Estimates for ideal, clean interfaces

crystal & functional & W_sep [J m⁻²] \\
\hline
cubic TaC(100)/tetragonal CoSn2(100) interface & surrogate r2SCAN+rVV10 & 1.32 \\